Estimates for ideal, clean interfaces

Q: What does surrogate r2SCAN+rVV10 give for Ti3Al(20-21)/TaN(10-10) (P-62m)?
A: The ideal work of separation (W_sep) is 5.25 J m-2.

Task: estimate the surrogate r2SCAN+rVV10 result for Fm-3m Ag(100) on Pnma Co2Si(101).
Answer: ideal work of separation (W_sep) 2.67 J m-2

Task: estimate the surrogate r2SCAN+rVV10 result for Tl(0001) on a C40-type VSi2(0001) substrate (remark: this method has passed no lab check, and failed one on pairs that react).
Answer: separation work 1.37 J m-2

Task: estimate the surrogate r2SCAN+rVV10 result for Cs2TeBr6(100)/ZnAl2Se4(100).
Answer: ideal work of separation (W_sep) 0.14 J m-2

Task: estimate the surrogate r2SCAN+rVV10 result for V3Sn(100)/Pr2O2S(0001) (remark: this method failed a lab check: work of separation).
Answer: ideal work of separation (W_sep) 1.67 J m-2

Q: What does surrogate r2SCAN+rVV10 give for Cs2PtCl6(110)/GaAs(110)?
A: The ideal work of separation (W_sep) is 0.25 J m-2.

Q: What does surrogate r2SCAN+rVV10 give for CoAl(110) on a Ti-terminated orthorhombic perovskite-type CaTiO3(010) substrate (remark: this method failed a lab check: a work of adhesion's change between two substrates)?
A: The separation work is 1.56 J m-2.

Q: What does surrogate r2SCAN+rVV10 give for Al4C3(0001)/YPO4(110)?
A: The ideal work of separation (W_sep) is 1 J m-2.

Task: estimate the surrogate r2SCAN+rVV10 result for CoGa(110)/RbNdO2(10-14) (remark: this method failed a lab check: work of separation).
Answer: ideal work of separation (W_sep) 0.82 J m-2

Task: estimate the surrogate r2SCAN+rVV10 result for Pnma NiGe(101) on Fm-3m Pd(110).
Answer: ideal work of separation (W_sep) 3.91 J m-2

Q: What does surrogate r2SCAN+rVV10 give for Hf2S(10-12)/Nb3B4(001)?
A: The ideal work of separation (W_sep) is 4.39 J m-2.

Task: estimate the surrogate r2SCAN+rVV10 result for NbP(001)/Pr2O2Te(103) (remark: this method failed a lab check: work of separation).
Answer: ideal work of separation (W_sep) 2.11 J m-2